Rough figures, taken from calculations and perturbed at random.

For monolayer WSe2 on Re(0001), we find the approximate r2SCAN+rVV10 work of separation without relaxation to be 0.83 J/m2.
Note on a Sn/a-SiO2 gate stack (remark: a learned potential made the glass): ideal work of separation with unrelaxed surfaces with approximate r²SCAN is 0.24 J/m2.
Here the work of separation without relaxation for a Sn (100) contact to ML antimonene is given by approximate r2SCAN+rVV10 as about 1.02 J/m2.
The short answer is that the approximate r2SCAN+rVV10 work of separation without relaxation for a Mo (110) contact to ML WSe2 is 1.15 J/m2.
The approximate r2SCAN+rVV10 functional places the work of separation without relaxation for monolayer PtSe2 on Co(0001) at 2.07 J/m2.
The table lists the approximate r2SCAN+rVV10 work of separation without relaxation for a NbN (100) contact to ML PdSe2 (remark: the sheet didn't stay whole) as 2.06 J/m2.
The work of separation without relaxation for a Pt (110) contact to ML antimonene (remark: the sheet didn't stay whole), according to approximate r2SCAN+rVV10, is 4.08 J/m2.
Property: ideal work of separation with unrelaxed surfaces; system: a Re/a-HfO2 gate stack (remark: a learned potential made the glass); approximate r²SCAN value: 2.66 J/m2.
Approximate r²SCAN | a crystalline Mo3HfN4/a-ZrO2 gate stack, with 2 O/nm² at the interface (remark: a learned potential made the glass) | ideal work of separation with unrelaxed surfaces | 4.2 J/m2
This section concerns Ta3Al on amorphous SiO2 (remark: a learned potential made the glass), whose ideal work of separation with unrelaxed surfaces in approximate r²SCAN is about 1.71 J/m2.
If approximate r²SCAN is used for a crystalline Hf3Ta/a-ZrO2 gate stack, with 2 O/nm² at the interface (remark: a learned potential made the glass), the resulting ideal work of separation with unrelaxed surfaces is about 3.56 J/m2.
In this work, the work of separation without relaxation for a NiSi2 (111) contact to ML GeSe (remark: the sheet didn't stay whole) at the approximate r2SCAN+rVV10 level is 0.85 J/m2.
The approximate r²SCAN prediction for the ideal work of separation with unrelaxed surfaces of largely disordered Ni3Lu on amorphous Al2O3 with 7 O/nm² between them (remark: a learned potential made the glass) is about 3.44 J/m2.
Result for a Ni3Pb/a-SiO2 gate stack (remark: a learned potential made the glass), approximate r²SCAN level, ideal work of separation with unrelaxed surfaces: 0.19 J/m2.
